These calculated values have been blurred a little, so none is exact

Q: What does approximate HSE06 give for C occupying one O site directly beside substitutional Ti on the Hf site in monoclinic HfO2 (remark: C_O–Ti_Hf(+6) may not be converged; the host may rearrange around C_O(+6); C_O(+6) may not be converged)?
A: The binding energy (positive if they attract) (C_O(+6) + Ti_Hf(0) → C_O–Ti_Hf(+6)) is 0.84 eV.